Estimates, from a fitted model

compound | ML-estimated band gap [eV]
Cs2AgBiCl4.8I1.2 = 2.53
Gd1.38Sc0.62Se3 = 1.04
Dy0.3Y2.7SbO7 = 4.86
Ag2S1.97N0.03 = 1.34
RbAg5Te3 = 0.61
CuC0.952S0.952N0.94Br0.06 = 3.83
LiY(TeS3)2 = 1.73
cubic Ca0.34Mg0.66Ga2O4 (space group Fd-3m) = 5.10
In0.6Ga0.4P = 1.84
NiS3 = 1.00
S0.98Se0.02 = 2.63
Ba0.98TiZn0.02O3 = 3.22
Sr3ZnS0.6N2O0.4 = 1.85
CsInCl4 = 4.91
AlAg2S4Rh = 1.70
Sn0.89Ge0.11Te = 0.26